Machine-learning estimates, not calculations

Formula, Space group, Case, Method, Remark, Result
cubic Y2O3, Ia-3, Al on Y's site next to W on Y's site, ML-predicted HSE06, shallow levels aren't counted, (3+/2+) level's depth below the conduction band minimum 3.21 eV
zinc-blende InP, "F-43m, No. 216", O substituting for P paired with the Fe interstitial, ML-estimated HSE06, -, binding energy of the complex (energy released on pairing) for E_F at midgap 0.13 eV
monoclinic HfO2, -, F substituting for O paired with the Mn interstitial, surrogate HSE06, shallow levels aren't counted, (2+/1+) level relative to the valence band maximum 3.13 eV
diamond-cubic Ge, -, substitutional N impurity paired with a substitutional vanadium impurity, ML-estimated HSE06, -, binding energy of the complex (energy released on pairing) for (N(Ge)–vanadium(Ge))¹⁻ formed from N(Ge)⁰ + vanadium(Ge)¹⁻ 1.22 eV
ordered Hf0.5Zr0.5O2, "Pc, No. 7", "Li substituting for Hf paired with the Li interstitial, compositionally ordered alloy", ML-HSE06, shallow levels aren't counted, (2+/1+) level relative to the valence band maximum 0.49 eV
zircon-type HfSiO4, -, Si antisite on the Hf site paired with W substituting for Hf, ML-predicted HSE06, shallow levels aren't counted, (4−/5−) level relative to the valence band maximum 7.11 eV
C, Fd-3m, Sn on C's site next to interstitial Be, ML-predicted HSE06, -, binding energy of the complex (energy released on pairing) for (Sn(C)–Be(i))⁰ formed from Sn(C)⁰ + Be(i)⁰ 0.38 eV
GaSb-I, -, C interstitial paired with the Cl interstitial, ML-predicted HSE06, shallow levels aren't counted, (1+/1−) level's depth below the conduction band minimum 0.36 eV
α-quartz GeO2, -, "B(i) migration, q = -1", estimated r2SCAN, -, migration barrier 2.18 eV
molybdenite (MoS2), "P63/mmc, No. 194", P substituting for S paired with Y substituting for Mo, ML-estimated HSE06, shallow levels aren't counted, (2−/3−) level relative to the valence band maximum 1.13 eV
ordered crystalline ZnGaInO4, -, "Ar(i) migration, q = 0", ML-r2SCAN, -, migration barrier 0.91 eV
zinc-blende CdTe, "F-43m, No. 216", I substituting for Te paired with La substituting for Cd, ML-estimated HSE06, -, binding energy of the complex (energy released on pairing) for neutral pair from neutral constituents 0 eV
zinc-blende GaAs, F-43m, La on Ga's site next to N on As's site, surrogate HSE06, -, binding energy of the complex (energy released on pairing) for E_F at the VBM 0.75 eV
4H-SiC, P63mc, Al on C's site next to interstitial Be, ML-estimated HSE06, -, binding energy of the complex (energy released on pairing) for neutral pair from neutral constituents 1.64 eV
wurtzite BeO, -, "Ge(i) migration, q = -2", ML-estimated HSE06, -, migration barrier 1.65 eV
diamond cubic Si, "Fd-3m, No. 227", K interstitial paired with the N interstitial, ML-HSE06, shallow levels aren't counted, (1+/0) level's depth below the conduction band minimum 0.83 eV
c-BN, -, As substituting for B paired with the Ni interstitial, ML-estimated HSE06, shallow levels aren't counted, (3+/2+) level relative to the valence band maximum 1.04 eV
α-SnO, P4/nmm, I on O's site next to K on Sn's site, surrogate HSE06, -, binding energy of the complex (energy released on pairing) for (I(O)–K(Sn))⁰ formed from I(O)¹⁺ + K(Sn)¹⁻ 0.5 eV
β-Si3N4, -, "Be(i) migration, q = 0", ML-predicted r2SCAN, -, migration barrier 0.59 eV
La2O3, P-3m1, "Ta migration by the interstitial mechanism, hexagonal, charge 0", surrogate HSE06, -, migration barrier 1.3 eV
wurtzite GaN, "P63mc, No. 186", Mg substituting for Ga paired with a vacancy on the Ga sublattice, surrogate HSE06, -, binding energy of the complex (energy released on pairing) for (Mg(Ga)–V(Ga))³⁻ formed from Mg(Ga)¹⁻ + V(Ga)²⁻ -0.62 eV
cubic In2O3, -, Ca substituting for In paired with F substituting for O, ML-HSE06, -, binding energy of the complex (energy released on pairing) for (Ca(In)–F(O))⁰ formed from Ca(In)¹⁻ + F(O)¹⁺ 0.73 eV
monoclinic ZrO2, "P21/c, No. 14", Na substituting for Zr paired with Ta substituting for Zr, ML-predicted HSE06, shallow levels aren't counted, (2+/0) level relative to the valence band maximum 0.56 eV
wurtzite AlN, -, C interstitial paired with the Ni interstitial, ML-estimated HSE06, shallow levels aren't counted, (0/1−) level relative to the valence band maximum 3.63 eV